Estimates, from a fitted model

ML-estimated bandgap [eV]:
Cs0.47Rb0.53SnBr3 (cesium rubidium tin bromide), 1.97
Tl2Sc3CsSe4S2, 1.41
HoAg5S4 (holmium silver sulfide), 1.34
Sm2InAlO6 (samarium indium aluminum oxide), 4.92
RbTi2F7, 5.89
Lu2EuS4, 1.89
Rb3SbTe3, 1.67
Ba0.85Sr0.15ZnSO, 3.72